Surrogate-model predictions

Q: What does ML-estimated r2SCAN+rVV10 give for rhombohedral NiS(10-11) covered by hexagonal YCu5(10-10)?
A: The work of separation per unit area is 3.02 J/m².

Q: What does ML-estimated r2SCAN+rVV10 give for cubic Sc3InN(110) covered by cubic Nb3Sn(110)?
A: The work of separation per unit area is 2.99 J/m².

Q: What does ML-estimated r2SCAN+rVV10 give for Pb(111)/PbO(001) (remark: this method failed a lab check: a work of adhesion's change between two substrates)?
A: The interface separation energy is 0.4 J/m².

Task: estimate the ML-estimated r2SCAN+rVV10 result for cubic AlP(100) covered by tetragonal CoPt(001) (remark: this method failed a lab check: work of separation).
Answer: work of separation per unit area 3.65 J/m²

Task: estimate the ML-estimated r2SCAN+rVV10 result for rhombohedral YOF(0001) covered by B2 HoHg(110) (remark: this method failed a lab check: work of separation).
Answer: work of separation per unit area 0.78 J/m²

Task: estimate the ML-estimated r2SCAN+rVV10 result for CrSi2-type NbGe2(10-10) covered by α-Ga(111).
Answer: work of separation per unit area 2.32 J/m²

Q: What does ML-estimated r2SCAN+rVV10 give for P63/mmc MnAs(10-10) on I41/amd Mo2N(001)?
A: The work of separation per unit area is 1.99 J/m².

Task: estimate the ML-estimated r2SCAN+rVV10 result for CuPd(110)/Si-terminated Ti3SiC2(0001) (remark: this method has passed no lab check, and failed one on pairs that react).
Answer: interface separation energy 4.07 J/m²

Q: What does ML-estimated r2SCAN+rVV10 give for monoclinic HfSe3(001) covered by monoclinic Pb2O3(100)?
A: The work of separation per unit area is 0.36 J/m².

Q: What does ML-estimated r2SCAN+rVV10 give for orthorhombic SrCaGe(001) covered by body-centered cubic V(110) (remark: this method failed a lab check: work of separation)?
A: The work of separation per unit area is 1.97 J/m².

Task: estimate the ML-estimated r2SCAN+rVV10 result for R-3m Ge4As2Te7(0001) on Fmmm Cs2P3(111).
Answer: work of separation per unit area 0.3 J/m²

Task: estimate the ML-estimated r2SCAN+rVV10 result for orthorhombic Ag5SbS4(010) covered by rhombohedral KErS2(10-14).
Answer: work of separation per unit area 0.57 J/m²

Q: What does ML-estimated r2SCAN+rVV10 give for cubic Cu3TaSe4(110) covered by face-centered cubic Au(100) (remark: this method failed a lab check: work of separation)?
A: The work of separation per unit area is 1.02 J/m².

Q: What does ML-estimated r2SCAN+rVV10 give for rhombohedral KPrTe2(10-14) covered by cubic ScPdSb(110)?
A: The work of separation per unit area is 0.83 J/m².

Task: estimate the ML-estimated r2SCAN+rVV10 result for W(110)/Ta-terminated Ta2N(10−11) (remark: this method has passed no lab check, and failed one on pairs that react).
Answer: interface separation energy 5.07 J/m²

Q: What does ML-estimated r2SCAN+rVV10 give for orthorhombic Bi2TeO5(100) covered by cubic YPd3(110) (remark: this method failed a lab check: work of separation)?
A: The work of separation per unit area is 1.27 J/m².